Estimates, from a fitted model

Columns: ML-estimated direct gap [eV]; ML-estimated band gap [electron-volts]
sodium rhodium nitride (Na₂RhN₂) = 1.0 0.57
CeAgO2 = 2.8 2.78
GaH₆O₂SeBr₃ = 4.4 4.10
lithium sodium indium phosphide (LiNa₂InP₂) = 1.9 1.60
Ga₄GeS₄ = 2.9 2.51
Sr4GeAs4 = 1.1 1.01
lanthanum bismuth sulfide (La₁.₇₅Bi₀.₂₅S₃) (C2/m, No. 12) = 2.2 1.92
cerium neodymium oxide (Ce₆.₈Nd₀.₂O₁₂) = 3.0 3.17
iron fluoride (FeF₅) = 3.1 2.66
potassium holmium selenide (KHoSe₂) = 3.8 3.17
K3Ta2Se11 = 1.7 1.66
Ta0.16Hf0.5N0.5O1.84 = 3.5 3.10
Rb₂Na₁₂NiSe₂O₁₄ = 3.5 2.85
P-3m1 Na2PtN2 = 1.8 1.05
SnS₀.₃₅Se₀.₆₅ = 1.1 0.93
Ge₃H₂O₇ = 5.5 5.01
Li2SiHgO4 = 3.9 3.74
silver indium iodide (AgIn₂I₇) = 2.4 2.62
La3Mg5Ag3HgTe12 = 1.5 1.24
K₂H₄Pt = 3.9 3.23
strontium thulium gold selenide (SrTmAuSe₃) = 2.2 2.00
YBS3 = 3.0 2.90
Li₀.₆Si₀.₂Sn₁.₈As₂ = 1.0 0.77
Ge₀.₁₈Sn₀.₈₂S = 1.4 1.28